Na₃SbSe₄ in R3c; ML-HSEsol, of the electrons alone, at long wavelengths; optical birefringence 0.026